Estimates, from a fitted model

Columns: ML-estimated fundamental band gap [eV]; ML-estimated melting point [K]; ML-estimated rigidity modulus [GPa]
LiH0.95Ir0.05 | 2.70, 832, 32
GaO6SbBa2 | 2.98, 1905, 90
Cu1.23Al1.1S1.77 | 2.91, 1355, 37
ordered K0.5Li1.5Se | 3.57, 1247, 19
CsPbBr2.42Cl0.58 | 2.48, 796, 7.6
Ga7S10 | 2.94, 1387, 25
Rb0.2Ca4.8Ir3O12 (space group P-62m, No. 189) | 0.29, 1672, 53
K0.2Cs0.8Cl | 7.92, 888, 9